Estimated by a model fitted to DFT

According to surrogate r2SCAN+rVV10, Fe2B (001)/Mo3Al2C (100) has a work of interfacial separation of 4.5 J m-2.

At the surrogate r2SCAN+rVV10 level, V3Si (111)/RbDyO2 (0001) (remark: this method failed a lab check: work of separation) shows a work of interfacial separation of 0.45 J m-2.

At the surrogate r2SCAN+rVV10 level, CsF (100)/InPO4 (112) shows a work of interfacial separation of 0.54 J m-2.

At the surrogate r2SCAN+rVV10 level, P4/mmm CoPt(001) on Fm-3m Al(110) shows a work of interfacial separation of 4.98 J m-2.